Surrogate-model predictions

ML-predicted DFT-HSE06 run on 4H-SiC (space group P63mc), Zn on the C site paired with F at an interstitial site (remark: shallow levels aren't counted) finished: transition level ε(-/2-) measured from the VBM = 2.2 eV
estimated DFT-HSE06 run on monoclinic HfO2 (space group P21/c), Y on the Hf site paired with Co at an interstitial site (remark: shallow levels aren't counted) finished: transition level ε(-/2-) measured from the VBM = 5.3 eV
estimated DFT-HSE06 run on B4 ZnO, As on the Zn site paired with La on the Zn site (remark: shallow levels aren't counted) finished: transition level ε(2+/+) measured from the VBM = 2.4 eV
ML-predicted DFT-HSE06 run on hexagonal BN, Re on the B site paired with Ti on the B site (remark: shallow levels aren't counted) finished: transition level ε(+/0) measured from the VBM = 3.17 eV